ML-r²SCAN gives a CuAl/GaP(001) Schottky contact a specific interface energy γi of 1.0 J/m².
ML-r²SCAN gives a Nb3Pb/BeTe(110) Schottky contact a specific interface energy γi of 0.7 J/m².
ML-r²SCAN gives YIn on In2AsP(110) a specific interface energy γi of -0.9 J/m².
ML-r²SCAN predicts that an Yb/AlAs(110) Schottky contact has a specific interface energy γi of -1.8 J/m².